According to ML-HSE06 + spin-orbit coupling, the GaAsSb (Sb fraction 0.125)/GaP interface, (110) orientation, at the in-plane lattice constant of In₀.₁₂₅Al₀.₈₇₅As (remark: this method failed a lab check) has a band offset VBM(first layer) − VBM(second layer) of 0.43 eV.

According to ML-r2SCAN, the Ca1 Cu1 Pd2 (114) surface (I4/mmm) has a vacuum work function of 3.23 eV.